Machine-learning estimates for real and hypothetical materials (not simulated directly):

When AgTiO2F (space group Ima2) is calculated with ML-r²SCAN, the highest zone-centre LO frequency is 846 1/cm.

We ran ML-r2SCAN shifted to the HSE06 gap on SrPu2H8 (space group No. 12) and found that its direct-transition absorption onset at α = 10 × 10⁴ cm⁻¹ is 2.6 eV.

We ran ML-r²SCAN on Zr15CuSn9B2 (space group I-4) and found that its average sound velocity is 3.3 km s⁻¹.

When Ba2Zr3O8 (space group C2/m) is calculated with ML-r²SCAN, the band-gap shift per unit pressure is 8 meV/GPa.

When Sc2CoHfTe5 (space group No. 36) is calculated with ML-r2SCAN+rVV10, the total magnetic moment per atom is 0.00 μ_B/atom.

We ran ML-r²SCAN on RuCuGa5 (space group No. 123) and found that its solar absorptance αs (opaque) is 37 %.

When CuBiOSe (space group No. 24) (at 300 K) is calculated with ML-r²SCAN, the tunnelling contribution as a percentage of thermal conductivity is 26.

When Sr2La4AgSn2Pd5 (space group No. 11) is calculated with ML-r²SCAN, the volume-normalized absorption cross section of a small nanosphere in water (700–1350 nm) is 6.6 μm²/μm³.

We ran ML-r2SCAN+rVV10 shifted to the HSE06 gap on Mg3B2Se6 (space group No. 154) and found that its direct-transition absorption onset at α = 1 × 10⁴ cm⁻¹ is 3.4 eV.

We ran ML-r²SCAN on Cu3AuZn4 (space group No. 139) and found that its imaginary part of the interband dielectric function at 3 eV is 13.

We ran ML-r2SCAN+rVV10 on Hg2H10C12SN10O3 (space group No. 15) and found that its predicted lowest direct bandgap is 2.6 eV.

When Fe2ZrTeSe2 (space group No. 12) is calculated with ML-r²SCAN, the spin-orbit-corrected cohesive energy E_coh is 4.3 eV per atom.